Surrogate-model predictions for materials that may not exist (not simulated directly)

At the ML-r2SCAN meta-GGA level, Ca2HfZrO6 (P21/c) shows a K_0 of 169 GPa.